Compound, Functional, Remark, Conduction band discontinuity ΔE_c (positive if higher in the second layer) [eV]
"In0.25Al0.4375Ga0.3125N/MgxZn1−xO (x = 0.375), coherently strained to (0001)-oriented InN", ML-HSE06 + spin-orbit coupling, this method failed a lab check, 0.31
"AlAs1−xPx (x = 0.25)/In0.6875Al0.0625Ga0.25As0.75Sb0.25, coherently strained to (001)-oriented AlP", ML-HSE06 + spin-orbit coupling, this method failed a lab check, -0.27
"MgS1−xTex (x = 0.25)/In0.3125Al0.4375Ga0.25As, coherently strained to (110)-oriented InP", ML-HSE06 + spin-orbit coupling, this method failed a lab check, -0.60
"Si1−xGex (x = 0.84375)/Si1−xGex (x = 0.375), coherently strained to (001)-oriented Si0.0625Ge0.9375", ML-HSE06 + spin-orbit coupling, this method failed a lab check, -0.48
"InAs0.1875P0.4375Sb0.375/Al0.4375Ga0.5625As0.125Sb0.875, coherently strained to (001)-oriented GaSb", ML-HSE06 + spin-orbit coupling, this method failed a lab check, 0.83
"In0.1875Al0.6875Ga0.125As0.375P0.625/Al0.375Ga0.625As0.9375Sb0.0625, coherently strained to (001)-oriented Si0.625Ge0.375", ML-HSE06 + spin-orbit coupling, this method failed a lab check, 0.27
"Hg0.375Cd0.625Se0.625Te0.375/MgTe, coherently strained to (001)-oriented CdTe", ML-HSE06 + spin-orbit coupling, this method failed a lab check, 1.72
"AlSb/Hg0.0625Mg0.9375S0.5625Se0.4375, coherently strained to (001)-oriented Al0.3125Ga0.6875P", ML-HSE06 + spin-orbit coupling, this method failed a lab check, 0.24